Surrogate-model predictions

Formula  Symmetry  Case  Functional  Remark  Result
BAs  F-43m  La migration by the vacancy mechanism, zinc-blende, on B's site, paired with a vacancy of B, charge +3  surrogate r2SCAN  -  migration barrier 4.12 eV
ZnTe  F-43m  He interstitial with charge 0, zinc-blende  estimated r2SCAN  -  migration barrier 0.68 eV
4H-SiC  P63mc  nearest-neighbor pair of a zinc atom occupying a carbon site and tin on the carbon site  surrogate HSE06  -  binding energy (positive if they attract) (Sn_C(0) + Zn_C(-1) → Sn_C–Zn_C(-1)) 0.49 eV
2H-WS2  -  Ge_W-V_S pair  ML-estimated HSE06  -  binding energy with the Fermi level at mid-gap 0.56 eV
wurtzite GaN  P63mc  complex of the Mn_Ga substitutional defect and the Ni_i defect at nearest-neighbour separation  ML-HSE06  -  binding energy for E_F pinned at mid-gap 1.29 eV
wurtzite BeO  P63mc  Cl on O's site next to interstitial F  ML-HSE06  -  binding energy in the neutral charge state 8.17 eV
rock-salt MgO  -  Pt_i carrying total charge +2  ML-predicted r2SCAN  -  migration energy 1.29 eV
zircon, ZrSiO4  -  complex of substitutional Cu on the Zr sublattice and La on the Si site  surrogate HSE06  -  binding energy of the pair in charge state -4 -0.29 eV
hexagonal La2O3  P-3m1  nearest-neighbour configuration of a vacancy on the La sublattice and the B-on-La substitution  ML-HSE06  shallow levels aren't counted  ε(-3/-5) − E_V 4.96 eV
2H-MoS2  P63/mmc  nearest-neighbor pair of F at a S site and Cl at a S site  ML-estimated HSE06  -  binding energy (positive if they attract) (Cl_S(0) + F_S(-1) → Cl_S–F_S(-1)) 0.47 eV
ZrO2  -  Al interstitial in the +3 charge state, monoclinic  surrogate r2SCAN  -  rate-limiting migration barrier 2.21 eV
β-gallium oxide  C2/m  vanadium interstitial neighboring As incorporated on the O sublattice  surrogate HSE06  shallow levels aren't counted  transition level above valence band (+2/+1) 2.56 eV
rutile SnO2  P42/mnm  nearest-neighbour configuration of Cd substituting for Sn and the Nb_Sn substitutional defect  surrogate HSE06  -  pair binding energy (Cd_Sn(-1) + Nb_Sn(+1) → Cd_Sn–Nb_Sn(0)) 1.07 eV
h-BN  P63/mmc  rhenium on the boron site next to substitutional tin on the boron sublattice  ML-predicted HSE06  shallow levels aren't counted  depth of the +1/0 level below the CBM 2.59 eV
HfZrO4  Pc  Ar migration by the interstitial mechanism, ordered ferroelectric, charge 0  ML-estimated r2SCAN  -  migration energy 1.54 eV
anatase TiO2  I41/amd  complex of aluminum at a titanium site and tellurium at an oxygen site  surrogate HSE06  shallow levels aren't counted  +7/+5 level relative to the VBM 1.03 eV
α-Al2O3  -  extra, interstitial carbon atom paired with a fluorine interstitial  ML-predicted HSE06  -  association energy for C_i(+2) + F_i(-1) → C_i–F_i(+1) 2.21 eV
Si-I  -  Co on Si's site next to P on Si's site  ML-HSE06  shallow levels aren't counted  E(+1/0) − E_VBM 0.3 eV
InGaZnO4  P2/m  nearest-neighbor pair of substitutional Se on the O sublattice and a Hf_In substitution, an ordered alloy  ML-HSE06  -  binding energy (Fermi level at the conduction band's bottom) -0.08 eV
cubic Y2O3  Ia-3  Si at a site normally held by Y next to Ag at a site normally held by Y  estimated HSE06  -  pair binding energy at total charge -1 0.99 eV
Ir  Fm-3m  Hf(Ir) diffusing via V(Ir), fcc  ML-estimated r2SCAN  -  long-range migration barrier 2.56 eV
Ni  Fm-3m  vacancy-mediated As diffusion, fcc, on Ni's site, paired with a vacancy of Ni  surrogate r2SCAN  -  diffusion barrier 1.21 eV
zinc-blende GaSb  -  nearest-neighbour configuration of the Zn_Ga substitutional defect and Cu occupying one Ga site  surrogate HSE06  -  equilibrium binding energy at the conduction band's bottom -0.48 eV
rhombohedral LaAlO3  -  diffusion of interstitial vanadium, neutral  estimated r2SCAN  -  migration barrier 1.78 eV
zinc-blende ZnS  -  C substituting for S directly beside the Hf_Zn substitutional defect  ML-predicted HSE06  shallow levels aren't counted  thermodynamic charge transition level (+1/0) from the valence band 0.71 eV
diamond  -  extra, interstitial O atom beside substitutional Mg on the C sublattice  surrogate HSE06  -  neutral binding energy 4 eV
zinc-blende InP  -  F at a site normally held by P and As substituting for In on neighbouring sites  ML-HSE06  -  neutral-state association energy 1.53 eV
quartz-type GeO2  -  1NN complex of one Fe atom in place of a host Ge atom with the Y-on-Ge substitution  ML-estimated HSE06  shallow levels aren't counted  ε(+2/+1) − E_V 0.53 eV
polar orthorhombic HfO2  -  La_Hf-Nb_Hf pair  ML-HSE06  -  energy lowering upon pairing, La_Hf(-1) + Nb_Hf(-2) → La_Hf–Nb_Hf(-3) 0.08 eV
zinc-blende GaAs  -  Li on Ga's site next to Zn on Ga's site  ML-estimated HSE06  -  binding energy of the 0 complex 0.22 eV
ZnSe  F-43m  diffusing Hf interstitials in charge state +2, zinc-blende  ML-estimated r2SCAN  -  migration barrier 1.38 eV
bixbyite In2O3  -  nearest-neighbour pair of a vacant In site and substitutional In on the O site  surrogate HSE06  -  binding energy (positive if they attract) (In_O(+2) + v_In(0) → In_O–v_In(+2)) 6.84 eV